Throughout this document, values are a machine-learned model's estimates of what the named functional would produce, not calculations or measurements. Some random noise has been added.

Density functional theory with ML-r2SCAN puts the relaxed interfacial work of separation for Pd(111) on ζ-Fe2N-type Mo2C(101) with 13.0 atoms of H per square nanometre trapped beneath the film (remark: not checked against measurements) at about 2.4 J/m².
Property: work of separation (relaxed, with the impurity staying on whichever surface gives the lower energy); system: Ta2O5(100) (B-type pentoxide structure) covered first with Zr at an areal density of 12.5 nm^-2 and then with Ta(110) (remark: not checked against measurements); ML-r2SCAN value: 2.28 J/m2.
In the case of a single Ni interstitial paired with one Pt atom in an interstitial position at nearest-neighbour distance in Ge, the defect-pair binding energy (all species neutral, positive for attraction) from ML-HSE06 is about 1.1 eV.
At the ML-HSE06 level, the neutral complex binding energy for one Li atom in place of a host Al atom as a nearest neighbour of Mg at a site normally held by Al in zinc-blende AlAs is 0.76 eV.
For a system consisting of a vacancy whose nearest neighbours include three Te in silicon with an extra Pd atom between lattice sites attached (remark: all defects neutral), the ML-HSE06 binding energy of the added interstitial is 1.6 eV.
According to ML-HSE06, the incremental interstitial binding energy for a dopant-vacancy complex of composition Si3V in Ge (Fd-3m) with an extra Na atom between lattice sites attached (remark: all defects neutral) equals 1.26 eV.
For the neutral binding energy (referenced to the two isolated neutral defects, positive if pairing is favoured) for Ba occupying one Hf site directly beside one C atom in an interstitial position in HfZrO4 (Pc), the ML-HSE06 value is 3.15 eV.
When Rh(111) deposited over 9.9e14 atoms/cm² of S on ZnO(10-10) (wurtzite structure) (remark: this method failed a lab check: a work of adhesion's change between two substrates) is treated with ML-r2SCAN+rVV10, the work of adhesion (energy per area to part the interface into relaxed surfaces, leaving the impurity where the energy is lower) is 0.6 J/m².
The ML-r2SCAN+rVV10 data give the relaxed separation work (lower of the values for leaving the impurity on the film or on the substrate) for a film of K(110) on calcium hexaboride-type LaB6(111) with Mn at a dose of 4.0e14 cm^-2 at the interface (remark: this method has passed no lab check, and failed one on pairs that react) as about 1.07 J/m².
When a complex of one vacancy and one Sn and three Sb on adjoining lattice sites in Si (Fd-3m) (remark: all defects neutral) is treated with ML-HSE06, the total vacancy-dopant binding energy is 5.53 eV.
For a system consisting of one Zr atom in an interstitial position and Cd at a site normally held by Al in adjacent positions in the zinc-blende AlAs lattice (remark: all defects neutral), the ML-HSE06 binding energy is about 2.74 eV.
Our ML-HSE06 estimate of the interstitial detachment energy (cost of moving the added interstitial far from the cluster, all species neutral) for silicon containing the Cu interstitial attached to a single In2V defect is 2.3 eV.
